- In0.125Ga0.875Sb/Al0.0625Ga0.9375Sb heterojunction, pseudomorphic on AlAs0.25Sb0.75(001): ML-HSE06 with spin–orbit coupling (remark: this method failed a lab check) Ec(Al0.0625Ga0.9375Sb) - Ec(In0.125Ga0.875Sb) 0.1 eV
- MgMnSi (P4/nmm, #129): ML-r2SCAN (remark: without LO-TO splitting) top zone-centre optical mode 344 cm^-1
- calcium metasilicate (P21/c, #14), H interstitial: an ML model of the study of a defect (r²SCAN, against HSE06's band edges) (remark: further charges may be stable) defect formation energy (DFE) with EF at the center of the band gap, under defect-favoring growth conditions 1.1 eV
- BaSrP2O7 (Pnma, #62): ML-r²SCANh static k value 8
- PbPdPuSe3 (Cmcm): ML-r2SCAN formation energy -1.1 eV per atom
- Ba3V2O7 (I4/mmm): ML-r²SCAN+rVV10 bulk modulus 132 GPa
- Ag2HgSnTe2Se2 (P1, #1): ML-r²SCAN+rVV10 formation energy -0.2 eV per atom
- Ir12H12NaO12Y (C2221, #20): ML-r²SCAN+rVV10 formation energy -0.7 eV per atom